Surrogate-model predictions

Formula & Method & Remark & Ideal work of separation [J m⁻²] \\
\hline
film of TmIn$_3$(100) (Pm$\bar{3}$m) on Na$_3$Sb(0001) (P6$_3$/mmc) & surrogate r2SCAN+rVV10 & this method failed a lab check: work of separation & 0.72 \\
R-3m RbLaS2(0001) with a Fddd TiSi2(010) overlayer & surrogate r2SCAN+rVV10 & this method failed a lab check: work of separation & 0.33 \\
film of Li$_2$PdO$_2$(001) (Immm) on LiC(101) (Immm) & surrogate r2SCAN+rVV10 & - & 0.9 \\
film of Pt(111) (Fm$\bar{3}$m) on ErMg(100) (Pm$\bar{3}$m) & surrogate r2SCAN+rVV10 & - & 4.98 \\
film of ZrB$_2$(10$\bar{1}$1) (P6/mmm) on NbSe$_2$(0001) (P6$_3$/mmc) & surrogate r2SCAN+rVV10 & - & 1.62 \\
film of AlGaAs$_2$(001) (P$\bar{4}$m2) [zincblende (100)] on Cu$_2$ZnSnS$_4$(100) (I$\bar{4}$) & surrogate r2SCAN+rVV10 & - & 1.04 \\
film of 4H SiC(0001)B on GaSb(110) (F$\bar{4}$3m) & surrogate r2SCAN+rVV10 & - & 1.67 \\
film of Cr$_2$AlC(0001) (P6$_3$/mmc) on Ag(110) (Fm$\bar{3}$m) & surrogate r2SCAN+rVV10 & - & 2.69 \\
film of NbN(10$\bar{1}$0) (P$\bar{6}$m2) on SrCN$_2$(01$\bar{1}$2) (R$\bar{3}$m) & surrogate r2SCAN+rVV10 & this method failed a lab check: work of separation & 0.85 \\
R-3m PdCoO2(01-12) on Pa-3 PtAs2(110) & surrogate r2SCAN+rVV10 & this method failed a lab check: work of separation & 1.58 \\
film of RbLaSe$_2$(0001) (R$\bar{3}$m) on AlP(111)A (F$\bar{4}$3m) & surrogate r2SCAN+rVV10 & - & 0.21 \\
film of RbTmS$_2$(0001) (R$\bar{3}$m) on Cs$_2$Se$_3$(110) (Cmc2$_1$) & surrogate r2SCAN+rVV10 & - & 0.39 \\
film of TaB$_2$(10$\bar{1}$1) (P6/mmm) on Fe$_3$O$_4$(110) (Fd$\bar{3}$m) & surrogate r2SCAN+rVV10 & - & 2.65 \\
K(110) on a baddeleyite-structured HfO$_2$($\bar{1}$11) substrate & surrogate r2SCAN+rVV10 & this method failed a lab check: a work of adhesion's change between two substrates & 0.64 \\
P63/mmc Nb2GaC(0001) on I4/mmm TiGa3(101) & surrogate r2SCAN+rVV10 & - & 3.71 \\
film of YGe(010) (Cmcm) on Nb(100) (Im$\bar{3}$m) & surrogate r2SCAN+rVV10 & - & 2.95 \\
film of PtSn$_2$(111) (Fm$\bar{3}$m) on Ag$_2$F(01$\bar{1}$1) (P$\bar{3}$m1) & surrogate r2SCAN+rVV10 & - & 1.15 \\
film of PbSe(110) (Fm$\bar{3}$m) on PbF$_4$(001) (I4/mmm) & surrogate r2SCAN+rVV10 & - & 1.11 \\
film of YbSi$_2$(11$\bar{2}$0) (P6/mmm) on HoRh(111) (Pm$\bar{3}$m) & surrogate r2SCAN+rVV10 & - & 3.2 \\
film of CsF(100) (Fm$\bar{3}$m) on La$_2$O$_2$S(0001) (P$\bar{3}$m1) & surrogate r2SCAN+rVV10 & - & 0.37 \\
Cc Ga2Se3(010) on P-4m2 HgCdTe2(112) [zincblende (110)] & surrogate r2SCAN+rVV10 & - & 0.34 \\
Ca(001) on an IrO$_2$(110) substrate & surrogate r2SCAN+rVV10 & this method has passed no lab check, and failed one on pairs that react & 3.9 \\
film of Zr$_3$O(0001) (R$\bar{3}$c) on AuSn$_4$(110) (Ccce) & surrogate r2SCAN+rVV10 & - & 2.89 \\
P63/mcm Sc5Ge3(10-10) on I4/mmm Gd2BiO2(103) & surrogate r2SCAN+rVV10 & - & 2.37 \\
P63/mmc Zr(10-10) on Cmcm TiSi2(001) & surrogate r2SCAN+rVV10 & - & 3.61 \\
Fm-3m Pd(111) on R3m NiS(02-21) & surrogate r2SCAN+rVV10 & - & 2.5 \\
film of BaPdS$_2$(010) (Cmcm) on SrZnO$_2$(001) (Pnma) & surrogate r2SCAN+rVV10 & - & 1.21 \\
film of TaMoN(001) (P4/nmm) on Ti$_5$Te$_4$(110) (I4/m) & surrogate r2SCAN+rVV10 & - & 0.92 \\
film of Ni(100) (Fm$\bar{3}$m) on CdSnAs$_2$(110) (I$\bar{4}$2d) & surrogate r2SCAN+rVV10 & this method failed a lab check: work of separation & 2.46 \\
film of Mo(111) (Im$\bar{3}$m) on Co$_2$MnSi(110) (Fm$\bar{3}$m) & surrogate r2SCAN+rVV10 & - & 4.07 \\
Li(110) on GaN(10−10) (wurtzite structure) & surrogate r2SCAN+rVV10 & this method failed its lab check & 1.83 \\
Fe(110) on a Ta-terminated ε-TaN-structured TaN(0001) substrate & surrogate r2SCAN+rVV10 & this method has passed no lab check, and failed one on pairs that react & 5.6 \\